Calculated results with some random noise added

When C on Si's site next to interstitial Li in alpha-quartz SiO2 (P3221) is calculated with approximate HSE06 (remark: C_Si–Li_i can rearrange into a lower defect), the complex binding energy for neutral pair from neutral constituents (positive = bound) is 2.54 eV.